Machine-learning estimates, not calculations

Within ML-estimated HSE06, Ca on Hf's site next to interstitial Cr in monoclinic HfO2 (P21/c) is found to have a binding energy E$_b$ (energy released on pairing) for (Ca$_\text{Hf}$-Cr$_\text{i}$)′ formed from Ca$_\text{Hf}$′′ + Cr$_\text{i}^{•}$ of 0.93 eV.